Surrogate-model predictions

According to ML-estimated hybrid DFT (HSE06), the (Ag_Hf–Mg_Hf) defect complex in monoclinic hafnium oxide (P21/c, #14) (remark: shallow levels aren't counted) has an E(+/0) - E_VBM of 0.48 eV.

At the ML-hybrid DFT (HSE06) level, the (Ag_C–S_Si) defect complex in 4H-silicon carbide (P63mc, #186) (remark: shallow levels aren't counted) shows an E(2+/+) - E_VBM of 0.42 eV.